Source of all values: a machine-learned model estimating the named method's output, not calculations or measurements. Some random noise has been added.

Result for the Pd adatom immediately neighbouring Fe on the W sublattice in single-layer WSe₂, ML-predicted HSE06 level, neutral-pair binding energy: 1.8 eV.
Method: ML-predicted HSE06; property: E_bind (neutral defects, energy released on pairing); structure: phosphorus incorporated on the nitrogen sublattice complexed with zinc in an interstitial position in sinoite (disilicon dinitride oxide); value: 1.5 eV.
The predicted pairing energy (energy released on pairing) for neutral pair from neutral constituents for the Zn_C-Cu_C complex in diamond (C), using ML-predicted HSE06, is about 2.1 eV.
Based on ML-predicted HSE06, the binding energy (positive if they attract) (between neutral defects) for the complex formed by an interstitial palladium atom and an interstitial copper atom (Pd_i–Cu_i) in hexagonal La2O3 is estimated at 1.1 eV.
The ML-predicted HSE06 prediction for the binding energy (energy released when two neutral defects form a neutral pair) of the nearest-neighbour pair of Y on the W sublattice and the Zn adatom in single-layer WS₂ is 1.7 eV.
We report the ML-predicted HSE06 binding energy of the complex for neutral pair from neutral constituents (> 0 is attractive) for the hydrogen–sulfur complex (H_i–S_Te) in zinc-blende ZnTe as 0.8 eV.
Estimated binding energy E_b for neutral defects (positive if bound) for Mo on Cu's site next to P on Cu's site in Cu2O (Pn-3m) (ML-predicted HSE06): 2.7 eV.
What does ML-predicted HSE06 give for the binding energy (positive if they attract) (between neutral defects) of the Zr<sub>i</sub>–Re<sub>Mo</sub> pair in molybdenite (MoS<sub>2</sub>) (P6<sub>3</sub>/mmc)? 0.51 eV.
Modelling the (Co<sub>Si</sub>–V<sub>Si</sub>) defect complex in 4H-SiC (P6<sub>3</sub>mc) with ML-predicted HSE06, one finds that the pairing energy (neutral pair from neutral constituents, isolated defects minus complex) is 1.16 eV.
The ML-predicted HSE06 value of the complex binding energy (positive = bound) for neutral defects for the Cu-vacancy pair (Cu<sub>i</sub>–v<sub>C</sub>) in 3C-carborundum is about 3.49 eV.
In the case of the 1NN complex of B at a site normally held by Te with an extra vanadium atom on the monolayer in single-layer MoTe₂, the neutral-pair binding energy from ML-predicted HSE06 is about 1.3 eV.
Estimated binding energy (neutral defects, positive = bound) for a hafnium interstitial defect paired with a zinc vacancy defect in B4 zinc monoxide (ML-predicted HSE06): 8.24 eV.
Evaluating the pair binding energy for neutral defects (positive = bound) for the Bi–N complex (Bi(O)–N(i)) in anatase titania (I4_1/amd) with ML-predicted HSE06 gives 0.9 eV.
The ML-predicted HSE06 functional places the association energy (positive if bound) for neutral defects for Sb on N's site next to interstitial Ag in h-BN (P63/mmc) at 0.77 eV.
For the binding energy (positive if they attract) (between neutral defects) for a Co–Li defect pair (Co$_{\mathrm{i}}$–Li$_{\mathrm{Zr}}$) in monoclinic ZrO$_2$ (P2$_1$/c, no. 14), the ML-predicted HSE06 value is 5.8 eV.
Entry for a Br substitutional on As neighboring interstitial Na in CuAu-I ordered In0.5Ga0.5As (an ordered alloy): ML-predicted HSE06 Eb (neutral defects, > 0 is attractive) = 0.3 eV.
